Estimated by a model fitted to DFT

Crystal, Theory, Remark, Work of separation [J/m²]
CuAlSe2(101) (I-42d) on top of TiS3(001) (P21/m), estimated r²SCAN+rVV10, -, 0.3
YbIn(110) (Pm-3m) on top of W2B(001) (I4/mcm), estimated r²SCAN+rVV10, -, 3.2
Hf2Ge(211) (I4/mcm) on top of MgB2(0001) (P6/mmm), estimated r²SCAN+rVV10, -, 5.3
P63/mmc MoS2(0001) on P-4m2 AlInP2(112) [zincblende (110)], estimated r²SCAN+rVV10, -, 0.3
Si(110) (Fd-3m) on top of Sn2S3(101) (Pnma), estimated r²SCAN+rVV10, -, 0.8
P63/mmc Ti2InN(10-10) on Fd-3m TiW(110) [bcc (110)], estimated r²SCAN+rVV10, -, 2.2
Pnma PdGe(011) on R-3m NaInSe2(01-12), estimated r²SCAN+rVV10, this method failed a lab check: work of separation, 0.6
Co2MnSi(110) (Fm-3m) on top of ZrAl3(001) (I4/mmm), estimated r²SCAN+rVV10, -, 3.5
Ti5Al2C3(0001) (R-3m) on top of GdGaO3(110) (Pnma), estimated r²SCAN+rVV10, this method failed a lab check: work of separation, 3.3
NiSi2(111) (Fm-3m) on top of ZrTe(11-20) (P-6m2), estimated r²SCAN+rVV10, -, 1.9
W(111) (Im-3m) on top of Ga2O3(0001) (R-3c), estimated r²SCAN+rVV10, this method failed a lab check: work of separation, 2.5
ZrRu(110) (Pm-3m) on top of ZnSnSb2(110) (I-42d), estimated r²SCAN+rVV10, this method failed a lab check: work of separation, 2.2
ThTe(110) (Pm-3m) on top of MgCl2(0001) (P-3m1), estimated r²SCAN+rVV10, this method failed a lab check: work of separation, 0.3
Mo2N(101) (I41/amd) on top of Ta(110) (Im-3m), estimated r²SCAN+rVV10, -, 4.7
Pnnm PtGe2(010) on I4/m Ga2Te5(121), estimated r²SCAN+rVV10, this method failed a lab check: work of separation, 1.2
V3B2(100) (P4/mbm) on top of BaSiN2(010) (Cmce), estimated r²SCAN+rVV10, this method failed a lab check: work of separation, 0.8
ErMg(111) (Pm-3m) on top of BN(110) (F-43m), estimated r²SCAN+rVV10, this method failed a lab check: work of separation, 1.9
K2PtCl6(100) (Fm-3m) on top of OsSi(100) (P213), estimated r²SCAN+rVV10, -, 1.1
FePt(101) (P4/mmm) on top of NaInSe2(11-20) (R-3m), estimated r²SCAN+rVV10, this method failed a lab check: work of separation, 1.4
Pmc21 AlGaN2(100) [wurtzite (11-20)] on I41/a CaWO4(001), estimated r²SCAN+rVV10, -, 2.3
SrO2(001) (I4/mmm) on top of PbTiO3(100) (Pm-3m), estimated r²SCAN+rVV10, -, 0.7
Cmcm BaPd(010) on Pm-3m BaSnO3(100), estimated r²SCAN+rVV10, this method failed a lab check: work of separation, 2
Ba2BiSbO6(0001) (R-3) on top of MoS2(0001) (P63/mmc), estimated r²SCAN+rVV10, -, 0.3
Pm-3m ScPt(110) on I-42d CuInS2(110), estimated r²SCAN+rVV10, this method failed a lab check: work of separation, 1.7
P63/mcm Y5Si3(10-10) on P63/mmc Ru2B3(10-10), estimated r²SCAN+rVV10, -, 3.7
Ni(111)/Ta2O5(110) interface, estimated r²SCAN+rVV10, this method failed a lab check: a work of adhesion's change between two substrates, 1.3
V(110) (Im-3m) on top of Bi2O2Se(112) (I4/mmm), estimated r²SCAN+rVV10, this method failed a lab check: work of separation, 4
Pd(110) (Fm-3m) on top of RbBr(110) (Fm-3m), estimated r²SCAN+rVV10, this method failed a lab check: work of separation, 0.7
Cu(111)/tungsten carbide-structured TaN(10−10) interface, estimated r²SCAN+rVV10, "this method has passed no lab check, and failed one on pairs that react", 1.9
Sc(0001)/Ta-terminated tungsten carbide-structured TaN(0001) interface, estimated r²SCAN+rVV10, "this method has passed no lab check, and failed one on pairs that react", 4.2
P63/mmc Pt2B(0001) on Pnma CaH2(001), estimated r²SCAN+rVV10, this method failed a lab check: work of separation, 1.9
P63/mmc Sr(10-11) on P4/mmm NbRu(110), estimated r²SCAN+rVV10, -, 2.1